At the ML-r2SCAN+rVV10 level, TlHSe2O6 [Cmc2_1] shows a mean electron mass of 1.19 electron masses. According to ML-r²SCAN, PbTa7O19 (lead tantalum oxide) [C2] has a mean electron mass of 2.9 electron masses. At the ML-r²SCAN level, Mg3HfO5 (magnesium hafnium oxide) [P2_1/c] shows a mean electron mass of 0.59 electron masses. At the ML-r²SCAN level, Cs8Rb4TiRu3O14 [P21/c] shows a mean electron mass of 24.2 electron masses. At the ML-r2SCAN+U level, Co3Pd2Te3O16 [P-1] shows a mean electron mass of 2.9 electron masses. At the ML-r2SCAN+rVV10, without spin-orbit coupling, over all directions level, Na3IrCl6 (sodium iridium chloride) [P2_1/c] shows a mean electron mass of 2.53 electron masses. According to ML-r2SCAN+rVV10, BiCa6P2Br3 [C2/m] has a mean electron mass of 0.47 electron masses. According to ML-r2SCAN+rVV10, Ni5As2O9 [P21/c] has a mean electron mass of 0.90 electron masses.